Estimates for ideal, clean interfaces

When the Hf3Ge2(100)/HfC(100) interface is calculated with ML-r²SCAN+rVV10, the work of separation is 2.72 J/m².
When the Cr3C2(001)/TaB(111) interface is calculated with ML-r²SCAN+rVV10, the work of separation is 4.95 J/m².
When the InTe(111)/TaB2(10-11) interface is calculated with ML-r²SCAN+rVV10, the work of separation is 1.24 J/m².
When the PtSe2(0001)/NbSb2(20-1) interface is calculated with ML-r²SCAN+rVV10, the work of separation is 0.52 J/m².
We ran ML-r²SCAN+rVV10 on Pbam Y4C5(110) on Pbcn Mo2C(010) and found that its work of separation is 3.41 J/m².
When Ca(111) on LaGaO3(120) (orthorhombic perovskite structure) is calculated with ML-r²SCAN+rVV10 (remark: this method failed a lab check: a work of adhesion's change between two substrates), the work of separation is 2.08 J/m².
We ran ML-r²SCAN+rVV10 on the Ti3Al(0001)/Au(100) interface and found that its work of separation is 3.97 J/m².
We ran ML-r²SCAN+rVV10 on the NdAlO3(10-11)/K3Bi(0001) interface and found that its work of separation is 0.8 J/m².
We ran ML-r²SCAN+rVV10 on Pm-3m BaMoO3(100) on Pnnm InS(100) (remark: this method failed a lab check: work of separation) and found that its work of separation is 0.99 J/m².
When the YB6(110)/RhTe(10-10) interface is calculated with ML-r²SCAN+rVV10, the work of separation is 1.78 J/m².
When the FeNi(001)/Sr3SiO(100) interface is calculated with ML-r²SCAN+rVV10 (remark: this method failed a lab check: work of separation), the work of separation is 1.31 J/m².
We ran ML-r²SCAN+rVV10 on the Re(0001)/Tm(0001) interface and found that its work of separation is 3.95 J/m².
When the TiN(100)/Ag2F(01-11) interface is calculated with ML-r²SCAN+rVV10, the work of separation is 2.02 J/m².
We ran ML-r²SCAN+rVV10 on the Ta3B2(100)/Re(10-11) interface and found that its work of separation is 5.77 J/m².
We ran ML-r²SCAN+rVV10 on the CaBr2(100)/HfSiO4(101) interface and found that its work of separation is 0.87 J/m².
We ran ML-r²SCAN+rVV10 on the Ca2GeO4(100)/trigonal La2O3(0001) interface and found that its work of separation is 0.9 J/m².
When the RuSb2(010)/Ca3SnO(110) interface is calculated with ML-r²SCAN+rVV10, the work of separation is 1.35 J/m².
When the MoSi2(110)/ThIr5(0001) interface is calculated with ML-r²SCAN+rVV10, the work of separation is 5.3 J/m².
We ran ML-r²SCAN+rVV10 on the ZrS(001)/Pb(100) interface and found that its work of separation is 0.69 J/m².
When Si2N2O(010) covered by V(110) is calculated with ML-r²SCAN+rVV10 (remark: this method failed its lab check), the work of separation is 3.14 J/m².
We ran ML-r²SCAN+rVV10 on the YPtSb(110)/BaSnO3(110) interface and found that its work of separation is 1.9 J/m².
We ran ML-r²SCAN+rVV10 on the ZnPdF6(0001)/Rb2Se(111) interface and found that its work of separation is 1.06 J/m².
We ran ML-r²SCAN+rVV10 on Im-3m Ta(100) on C2/m NbSb2(10-1) and found that its work of separation is 2.76 J/m².
We ran ML-r²SCAN+rVV10 on P63/mmc NiSb(10-11) on Cmcm YSi(010) and found that its work of separation is 3.13 J/m².